Neural-network predictions for materials that may not exist (not first-principles results)

1. As3 Au4 Ge9 La8 (P2₁3): ML-r2SCAN daylight through a 10 nm film 26.0 %
2. Sc-Mn-Mg compound Sc₆MnMg (P4/mmm): ML-r2SCAN daylight through a 10 nm film 36.6 %
3. SrAl3CuBIr2 (R-3m): ML-r2SCAN daylight through a 10 nm film 34.9 %
4. LiAgMn2 (Cmcm): ML-r2SCAN daylight through a 10 nm film 31.7 %
5. CaCu11Si (C2/m): ML-r2SCAN daylight through a 10 nm film 32.4 %
6. Sr-Mg-Ca-Ag compound SrMgCa₂Ag₂ (P3̄m1): ML-r2SCAN daylight through a 10 nm film 49.2 %
7. Ga5 Nb1 Ni1 Rh4 Si1 (P4/mmm): ML-r2SCAN daylight through a 10 nm film 26.0 %
8. Ca-Ag-Zn compound CaAgZn₁₁ (C2/m): ML-r2SCAN daylight through a 10 nm film 16.3 %
9. Nb-Mo-Sn compound Nb₆MoSn (Pm3̄): ML-r2SCAN daylight through a 10 nm film 16.2 %
10. scandium titanium nitride (ScTi₃N₃) (Cm): ML-r2SCAN daylight through a 10 nm film 29.2 %
11. thorium scandium aluminum germanide (Th₆Sc₆Al₃Ge₁₄) (P4/mbm): ML-r2SCAN daylight through a 10 nm film 21.2 %
12. Ni-Rh compound NiRh₅ (P4/mmm): ML-r2SCAN daylight through a 10 nm film 10.8 %
13. Sc4Cu2Te3AsS2 (P2/m): ML-r2SCAN daylight through a 10 nm film 38.3 %
14. Ga1 Ir5 Se4 (Pmmm): ML-r2SCAN daylight through a 10 nm film 24.5 %
15. Sc-W-Ni compound ScW₂Ni₂ (P4/nmm): ML-r2SCAN daylight through a 10 nm film 15.8 %
16. yttrium chromium ruthenium carbide (Y₂CrRuC) (P4/mmm): ML-r2SCAN daylight through a 10 nm film 29.2 %
17. La-Au-Pt compound LaAu₆Pt₆ (Immm): ML-r2SCAN daylight through a 10 nm film 25.2 %
18. S5 Sc13 Si6 Sn2 (P4/mmm): ML-r2SCAN daylight through a 10 nm film 31.0 %
19. Pt-Cu-Zn compound Pt₈Cu₂Zn (C2/m): ML-r2SCAN daylight through a 10 nm film 16.8 %
20. As4 Ni9 Rh6 Ta3 Zr1 (P3̄m1): ML-r2SCAN daylight through a 10 nm film 18.4 %
21. Fe2 Ga4 Ru3 Sn6 Sr1 (Cmcm): ML-r2SCAN daylight through a 10 nm film 18.2 %
22. Fe3Al2Ge4 (C2): ML-r2SCAN daylight through a 10 nm film 18.9 %
23. Mg-Pd-Zn-Al compound Mg₂Pd₄ZnAl (P3̄m1): ML-r2SCAN daylight through a 10 nm film 47.9 %
24. lutetium zinc silicide (Lu₂Zn₃Si₅) (Ibam): ML-r2SCAN daylight through a 10 nm film 16.9 %
25. Ti-Co-Al compound Ti₈Co₃Al₄ (Pmmm): ML-r2SCAN daylight through a 10 nm film 18.8 %
26. YPdZn2 (Cmcm): ML-r2SCAN daylight through a 10 nm film 29.4 %
27. BaCoRuP2 (I-4m2): ML-r2SCAN daylight through a 10 nm film 33.9 %
28. palladium tin selenide (Pd₇SnSe₂) (I4/mmm): ML-r2SCAN daylight through a 10 nm film 30.6 %
29. Sm-Mg-Al compound Sm₃Mg₂Al (P4/mmm): ML-r2SCAN daylight through a 10 nm film 22.8 %
30. Sr-Zn-Pd-Ga compound SrZnPd₂Ga₄ (R3̄m): ML-r2SCAN daylight through a 10 nm film 32.3 %
31. Ir2 Rh1 Tl2 Y3 Zn1 (Amm2): ML-r2SCAN daylight through a 10 nm film 25.3 %
32. Ba-Ga-Ru-Rh compound Ba₂Ga₄RuRh (I4/mmm): ML-r2SCAN daylight through a 10 nm film 33.0 %